Machine-learning estimates, not calculations

Q: What does ML-predicted r2SCAN+rVV10 give for orthorhombic PtSi (100) deposited on cubic Cu (111)?
A: The ideal work of separation is 3.07 J m⁻².

Task: estimate the ML-predicted r2SCAN+rVV10 result for RuAl (110)/HfN (110) (rock salt type) (remark: this method has passed no lab check, and failed one on pairs that react).
Answer: ideal work of separation 3.75 J m⁻²

Q: What does ML-predicted r2SCAN+rVV10 give for monoclinic MoO₂ (101̄) deposited on orthorhombic BaZnF₄ (110) (remark: this method failed a lab check: work of separation)?
A: The ideal work of separation is 0.79 J m⁻².

Task: estimate the ML-predicted r2SCAN+rVV10 result for P42/mnm IrO2(101) on P-3m1 Ni2In3(10-10).
Answer: ideal work of separation 2.45 J m⁻²

Q: What does ML-predicted r2SCAN+rVV10 give for cubic Cu (100) deposited on GaSe (0001) (P6̄m2) (remark: this method failed a lab check: work of separation)?
A: The ideal work of separation is 0.73 J m⁻².

Q: What does ML-predicted r2SCAN+rVV10 give for AgMg (110)/Si-terminated CoSi (111) (FeSi type) (remark: this method has passed no lab check, and failed one on pairs that react)?
A: The ideal work of separation is 2.52 J m⁻².

Q: What does ML-predicted r2SCAN+rVV10 give for monoclinic NbAs₂ (001) deposited on monoclinic Pt₅Se₄ (001)?
A: The ideal work of separation is 2.29 J m⁻².

Q: What does ML-predicted r2SCAN+rVV10 give for Fm-3m Pt(100) on Cmc21 SrBi2Ta2O9(100) (remark: this method failed a lab check: work of separation)?
A: The ideal work of separation is 1.61 J m⁻².